Learned estimates of DFT results (not calculations)

With ML-r2SCAN+rVV10, we obtain for tetragonal zirconia (100) on a tetragonal iron(II) fluoride (101) substrate (remark: this method failed a lab check) a work of separation (WoS) of 1.41 J/m^2.

Calculations on orthorhombic calcium hydride (001) on a cubic sodium bromide (100) substrate with ML-r2SCAN+rVV10 (remark: this method failed a lab check) yield a work of separation (WoS) of 0.47 J/m^2.